Neural-network predictions for known or invented materials

compound & symmetry & functional & phonon free energy Fph(1000 K) [meV atom⁻¹] \\
\hline
LaCoAs & P4̄2m & ML-r2SCAN & -441 \\
La₃Au₃Si₄ & I4̄3d & ML-r2SCAN+rVV10 & -435 \\